Estimates, from a fitted model

compound | ML-estimated fundamental band gap [electron-volts]
Cd2Te5Mn2Zn: 1.94
AlNaSe4Sn: 2.33
Rb2CdSe1.2S0.8O6: 4.80
BiS2SbTe: 0.42
KB15: 0.58
H0.2Ag1.8ZnGeS4: 2.54
Zn0.15Ba0.85Br2: 5.69
Al0.95Ga0.05As: 2.24
Sm0.6La0.4PS: 1.18
Ge0.1TeGa0.9: 1.25
Ca2GeO7SiZn: 5.57
Na1.2Y0.2Nb0.8Cl6 [P21/c]: 2.86
In4SiGe4 [P63mc]: 0.62
AlRbSe2: 3.53
Si0.5Ge0.5O2: 6.80
CrAg(AsO3)2: 2.41
Gd0.97Eu0.03H3O3: 5.71
Ca2MgSe3: 3.90
CaMg2P2: 2.15
Cu3K2O4: 1.58
Si0.25Ge0.75O2: 5.74
Cl3GdH6N2 [P-1, triclinic]: 5.22
CuGa0.7Cr0.3O2: 2.73
TlCu1.3Fe0.7Se2: 0.83
As2Rb3Se7TbZn: 1.81
Rb0.5K0.5Br: 6.93
Dy4N2Se3 [C2/c, monoclinic]: 1.89
LiPO2: 6.34
H6PtI5.4Cl0.6O20: 2.34
Pd0.95Pt0.05S [P42/m, tetragonal]: 0.97
O5Sc: 2.14
W0.87Nb0.13O3: 2.95